magnesium hafnium arsenide MgHf5As6 in C2/m
functional: ML-DFT-r2SCAN
Young's modulus: 170 GPa